Estimates from a network trained on simulations for materials that may not exist.

crystal  symmetry  functional  elastic constant (C13) [GPa]
BiSeWO6  Cc  ML-r2SCAN+U  42
ZrGa2PtPb2S6  Imm2  ML-DFT (r2SCAN)  34
Ag4PtIn  Cmmm  ML-DFT (r2SCAN)  100
Ca2FeSi15C13N40  P-1  ML-DFT (r2SCAN)  45
Hf3Ir4Si  R-3m  ML-DFT (r2SCAN)  166
MgSiB11  C2/m  ML-DFT (r2SCAN)  70
Zr10Zn3As3  P-62m  ML-DFT (r2SCAN)  67
La2MgSn3  P6_3/mmc  ML-DFT (r2SCAN)  32
Hf2Pt9Sb  C2/m  ML-DFT (r2SCAN)  174
Pd4Cu3Ge2  P-1  ML-DFT (r2SCAN)  123
CuIn3Sn2Se8  R3m  ML-r2SCAN+rVV10  38
La6PtPd2  P-62m  ML-DFT (r2SCAN)  37